# ML estimates

[ML-HSE06 + spin-orbit coupling] Si0.6875Ge0.3125/AlAs0.625Sb0.375 on InAs0.6875P0.3125(001) (remark: this method failed a lab check): CBO (second layer relative to the first layer) = 0.80 eV
[ML-HSE06 + spin-orbit coupling] In₀.₂₅Ga₀.₇₅As–GaAs₀.₈₇₅P₀.₁₂₅ heterointerface grown on InP(001) (remark: this method failed a lab check): CBO (second layer relative to the first layer) = 0.23 eV
[ML-HSE06 + spin-orbit coupling] In₀.₈₇₅Ga₀.₁₂₅As–AlAs₀.₁₂₅Sb₀.₈₇₅ heterointerface grown on In₀.₆₂₅Al₀.₃₇₅As(001) (remark: this method failed a lab check): CBO (second layer relative to the first layer) = 1.13 eV
[ML-HSE06 + spin-orbit coupling] Si₀.₂₁₈₇₅Ge₀.₇₅Sn₀.₀₃₁₂₅–Hg₀.₀₆₂₅Mg₀.₉₃₇₅S heterointerface grown on GaAs(110) (remark: this method failed a lab check): CBO (second layer relative to the first layer) = 0.16 eV
[ML-HSE06 + spin-orbit coupling] GaAs0.5Sb0.5/GaP on GaAs(001) (remark: this method failed a lab check): CBO (second layer relative to the first layer) = -0.15 eV
[ML-HSE06 + spin-orbit coupling] AlAs₀.₁₈₇₅P₀.₈₁₂₅–GaP₀.₈₁₂₅Sb₀.₁₈₇₅ heterointerface grown on GaAs(110) (remark: this method failed a lab check): CBO (second layer relative to the first layer) = 0.39 eV
[ML-HSE06 + spin-orbit coupling] CdS–CdSe₀.₃₇₅Te₀.₆₂₅ heterointerface grown on CdTe(001) (remark: this method failed a lab check): CBO (second layer relative to the first layer) = 0.26 eV
[ML-HSE06 + spin-orbit coupling] InAs–In₀.₆₂₅Al₀.₃₇₅As₀.₈₁₂₅P₀.₁₈₇₅ heterointerface grown on InP(001) (remark: this method failed a lab check): CBO (second layer relative to the first layer) = 0.61 eV
[ML-HSE06 + spin-orbit coupling] AlAs0.0625P0.9375/In0.125Al0.875As0.25P0.75 on GaP(110) (remark: this method failed a lab check): CBO (second layer relative to the first layer) = -0.02 eV
[ML-HSE06 + spin-orbit coupling] In₀.₂₅Al₀.₇₅N–Al₀.₈₁₂₅Ga₀.₁₈₇₅N heterointerface grown on Al₀.₆₂₅Ga₀.₃₇₅N(0001) (remark: this method failed a lab check): CBO (second layer relative to the first layer) = 1.09 eV
[ML-HSE06 + spin-orbit coupling] In₀.₁₈₇₅Al₀.₈₁₂₅As–In₀.₂₅Al₀.₇₅As₀.₆₈₇₅Sb₀.₃₁₂₅ heterointerface grown on GaAs₀.₅Sb₀.₅(110) (remark: this method failed a lab check): CBO (second layer relative to the first layer) = 0.12 eV
[ML-HSE06 + spin-orbit coupling] MgTe/In0.75Al0.25Sb on In0.625Al0.375Sb(001) (remark: this method failed a lab check): CBO (second layer relative to the first layer) = -0.98 eV
[ML-HSE06 + spin-orbit coupling] InAs/Al0.625Ga0.375As0.4375Sb0.5625 on GaSb(001) (remark: this method failed a lab check): CBO (second layer relative to the first layer) = 1.12 eV
[ML-HSE06 + spin-orbit coupling] In0.9375Al0.0625As0.875Sb0.125/ZnTe on Zn0.25Cd0.75Se(001) (remark: this method failed a lab check): CBO (second layer relative to the first layer) = 1.46 eV
[ML-HSE06 + spin-orbit coupling] In₀.₃₁₂₅Al₀.₅Ga₀.₁₈₇₅N–In₀.₃₇₅Ga₀.₆₂₅N heterointerface grown on GaN(0001) (remark: this method failed a lab check): CBO (second layer relative to the first layer) = -0.60 eV
[ML-HSE06 + spin-orbit coupling] In₀.₅Ga₀.₅As–MgSe heterointerface grown on GaSb(001) (remark: this method failed a lab check): CBO (second layer relative to the first layer) = 1.22 eV